Q: What does ML-HSE06 with spin–orbit coupling give for the Cd$_{0.1875}$Mg$_{0.8125}$S/Hg$_{0.125}$Zn$_{0.5}$Cd$_{0.375}$S heterojunction, (001) orientation, at the in-plane lattice constant of GaAs$_{0.8125}$P$_{0.1875}$ (remark: this method failed a lab check)?
A: The electron barrier from the first layer into the second is -0.83 eV.

Task: estimate the ML-HSE06 with spin–orbit coupling result for the Zn$_{0.125}$Cd$_{0.875}$Se/AlAs$_{0.5625}$Sb$_{0.4375}$ heterojunction, (001) orientation, at the in-plane lattice constant of ZnTe (remark: this method failed a lab check).
Answer: electron barrier from the first layer into the second 0.90 eV

Task: estimate the ML-HSE06 with spin–orbit coupling result for In0.1875Ga0.8125As0.625Sb0.375/GaAs0.875P0.125 on GaAs(110) (remark: this method failed a lab check).
Answer: electron barrier from the first layer into the second 0.11 eV

Q: What does ML-HSE06 with spin–orbit coupling give for the In$_{0.125}$Ga$_{0.875}$As$_{0.5625}$P$_{0.4375}$/Zn$_{0.875}$Mg$_{0.125}$S heterojunction, (110) orientation, at the in-plane lattice constant of Ge (remark: this method failed a lab check)?
A: The electron barrier from the first layer into the second is 0.00 eV.

Q: What does ML-HSE06 with spin–orbit coupling give for GaAs0.9375P0.0625/In0.0625Ga0.9375As0.875P0.125 on GaAs(110) (remark: this method failed a lab check)?
A: The electron barrier from the first layer into the second is -0.03 eV.

Task: estimate the ML-HSE06 with spin–orbit coupling result for the InAs$_{0.5625}$P$_{0.4375}$/Zn$_{0.4375}$Cd$_{0.5625}$Se heterojunction, (001) orientation, at the in-plane lattice constant of InP (remark: this method failed a lab check).
Answer: electron barrier from the first layer into the second 0.19 eV

Q: What does ML-HSE06 with spin–orbit coupling give for GaAs0.375Sb0.625/In0.6875Al0.3125As on In0.28Ga0.72As(001) (remark: this method failed a lab check)?
A: The electron barrier from the first layer into the second is -0.35 eV.

Q: What does ML-HSE06 with spin–orbit coupling give for In0.125Ga0.875As0.1875Sb0.8125/In0.0625Ga0.9375Sb on InP(001) (remark: this method failed a lab check)?
A: The electron barrier from the first layer into the second is 0.19 eV.

Task: estimate the ML-HSE06 with spin–orbit coupling result for In0.125Al0.1875Ga0.6875N/In0.25Al0.5Ga0.25N on GaN(0001) (remark: this method failed a lab check).
Answer: electron barrier from the first layer into the second 0.00 eV

Task: estimate the ML-HSE06 with spin–orbit coupling result for the In$_{0.25}$Ga$_{0.75}$As/In$_{0.4375}$Al$_{0.125}$Ga$_{0.4375}$As heterojunction, (001) orientation, at the in-plane lattice constant of InP (remark: this method failed a lab check).
Answer: electron barrier from the first layer into the second 0.10 eV

Task: estimate the ML-HSE06 with spin–orbit coupling result for the In$_{0.4375}$Al$_{0.4375}$Ga$_{0.125}$Sb/In$_{0.9375}$Ga$_{0.0625}$P$_{0.3125}$Sb$_{0.6875}$ heterojunction, (001) orientation, at the in-plane lattice constant of InAs (remark: this method failed a lab check).
Answer: electron barrier from the first layer into the second -0.75 eV

Task: estimate the ML-HSE06 with spin–orbit coupling result for the GaSb/In$_{0.375}$Ga$_{0.625}$As$_{0.375}$Sb$_{0.625}$ heterojunction, (110) orientation, at the in-plane lattice constant of GaP (remark: this method failed a lab check).
Answer: electron barrier from the first layer into the second -0.10 eV